Rough figures, taken from calculations and perturbed at random.

For the maximum E$_{saddle}$ among steps that move the dopant of vacancy-assisted diffusion of substitutional titanium on zinc sites in ZnO (neutral), approximate hybrid DFT (HSE06) yields about 1.2 eV.
Applied to vacancy-assisted diffusion of substitutional beryllium on gallium sites in GaSb (-4 charge state) (remark: The guest and the vacancy have formal charges of one sign, so they may repel, and be kept together only by the definition), approximate DFT (r2SCAN) gives the maximum E$_{saddle}$ among steps that move the dopant as 1.67 eV.
Turning to vacancy-assisted diffusion of substitutional sulfur on oxygen sites in wurtzite BeO (No. 186, +2 charge state), the approximate hybrid DFT (HSE06) maximum E$_{saddle}$ among steps that move the dopant amounts to 0.66 eV.
If you need the maximum E$_{saddle}$ among steps that move the dopant for vacancy-assisted diffusion of substitutional chlorine on oxygen sites in zircon-type ZrSiO$_4$ (No. 141, +1 charge state) (remark: At the highest saddle the closed shell isn't the lowest electronic state), approximate DFT (r2SCAN) gives 3.90 eV.
According to approximate hybrid DFT (HSE06), the maximum E$_{saddle}$ among steps that move the dopant for vacancy-assisted diffusion of substitutional scandium on tin sites in rutile SnO$_2$ (No. 136, -5 charge state) (remark: r2SCAN's barrier changed by -0.33 eV from the smaller supercell to the larger, so it may not be converged in the cell's size; The guest and the vacancy have formal charges of one sign, so they may repel, and be kept together only by the definition) equals 2.73 eV.
Approximate hybrid DFT (HSE06) | Nb migration by the vacancy mechanism in ZrO2 (P21/c, monoclinic, on Zr's site, paired with a vacancy of Zr, charge -3) | maximum E$_{saddle}$ among steps that move the dopant | 3.0 eV
For vacancy-assisted diffusion of substitutional tungsten on nickel sites in Ni, approximate DFT (r2SCAN) gives the maximum E$_{saddle}$ among steps that move the dopant as 1.60 eV.
The approximate DFT (r2SCAN) result for the maximum E$_{saddle}$ among steps that move the dopant of B migration by the vacancy mechanism in CoSi2 (Fm-3m, fluorite-type, on Si's site, paired with a vacancy of Si) is 1.6 eV.
This section concerns vacancy-assisted diffusion of substitutional tin on tungsten sites in W, whose maximum E$_{saddle}$ among steps that move the dopant in approximate DFT (r2SCAN) is about 0.2 eV.
For a system consisting of As migration by the vacancy mechanism in Si (Fd-3m, diamond-cubic, on Si's site, paired with a vacancy of Si, charge 0, unpaired electrons: 1), the approximate hybrid DFT (HSE06) maximum E$_{saddle}$ among steps that move the dopant is about 0.53 eV.
Checked the approximate DFT (r2SCAN) maximum E$_{saddle}$ among steps that move the dopant for vacancy-assisted diffusion of substitutional nitrogen on selenium sites in bulk 2H-WSe$_2$ (No. 194, +1 charge state) and got about 3.64 eV.
This section concerns vacancy-assisted diffusion of substitutional nitrogen on sulfur sites in bulk 2H-WS$_2$ (No. 194, +1 charge state), whose maximum E$_{saddle}$ among steps that move the dopant in approximate hybrid DFT (HSE06) is 3.72 eV.
For vacancy-assisted diffusion of substitutional titanium on rhodium sites in Rh, the maximum E$_{saddle}$ among steps that move the dopant at the approximate DFT (r2SCAN) level of theory is about 1.44 eV.
As for Be migration by the vacancy mechanism in ZnS (F-43m, zinc-blende, on Zn's site, paired with a vacancy of Zn, charge -2), the maximum E$_{saddle}$ among steps that move the dopant with approximate DFT (r2SCAN) comes out at about 1.64 eV.
Next is vacancy-assisted diffusion of substitutional tantalum on zirconium sites in monoclinic ZrO$_2$ (No. 14, -3 charge state), where approximate hybrid DFT (HSE06) puts the maximum E$_{saddle}$ among steps that move the dopant at about 2.1 eV.
With exchange and correlation described by approximate DFT (r2SCAN), the maximum E$_{saddle}$ among steps that move the dopant for vacancy-assisted diffusion of substitutional silicon on cobalt sites in hcp Co (No. 194) is 0.40 eV.
